Estimated by a model fitted to DFT

surrogate HSE06 run on 4H-SiC [P63mc], nearest-neighbour configuration of substitutional Si on the C site and Zn on the C sublattice (remark: shallow levels aren't counted) finished: ε(0/-1) − E_V = 1.68 eV
ML-estimated HSE06 run on monoclinic HfO2 [P21/c], Sc occupying one Hf site as a nearest neighbour of Be on the Hf sublattice (remark: shallow levels aren't counted) finished: 0/-1 level relative to the VBM = 1.04 eV